Machine-learning estimates for known or invented materials

ML-DFT (r2SCAN) run on Cu7Al intermetallic (space group P2/m, #10), neutral vacancy on the Cu sublattice, copper-rich environment finished: E_f = 0.9 eV
ML-DFT (r2SCAN) run on vanadium trialuminide (space group I4/mmm, #139), neutral vacancy on the vanadium sublattice, vanadium-rich environment finished: E_f = 2.3 eV
ML-DFT (r2SCAN) run on Fe2Bi intermetallic (space group Pnma, #62), neutral vacancy on the Fe sublattice, iron-rich environment finished: E_f = 0.1 eV
ML-r2SCAN+rVV10 run on AgF (space group Fm-3m), neutral Ag vacancy, Ag-rich finished: E_f = 0.8 eV
ML-DFT (r2SCAN) run on Li7NbO6 (lithium niobium oxide) (space group R3, #146), neutral vacancy on the O sublattice, oxygen-rich environment finished: E_f = 6.8 eV
ML-r2SCAN+U run on RbSc3O5 (rubidium scandium oxide) (space group Pnma, #62), neutral vacancy on the O sublattice, oxygen-rich environment finished: E_f = 6.7 eV
ML-DFT (r2SCAN) run on Rb2Mn(H2As2O7)2·2H2O (space group P-1, #2), neutral vacancy on the H sublattice, hydrogen-rich environment finished: E_f = 1.8 eV
ML-DFT (r2SCAN) run on Rh2CuGe (rhodium copper germanide) (space group Fm-3m, #225), neutral vacancy on the Cu sublattice, copper-rich environment finished: E_f = 0.8 eV
ML-DFT (r2SCAN) run on Hf2CuBi3 intermetallic (space group P-4m2, #115), neutral vacancy on the Bi sublattice, bismuth-rich environment finished: E_f = 1.6 eV
ML-DFT (r2SCAN) run on RhAuSn3 intermetallic (space group R3m, #160), neutral vacancy on the Au sublattice, gold-rich environment finished: E_f = 0.7 eV
ML-r2SCAN+U run on ordered Sr0.8Ca1.2NiO3 (space group R3, #146), neutral vacancy on the O sublattice, oxygen-rich environment finished: E_f = 4.2 eV
ML-DFT (r2SCAN) run on calcium cyanamide (space group R-3m, #166), neutral vacancy on the C sublattice, carbon-rich environment finished: E_f = 3.9 eV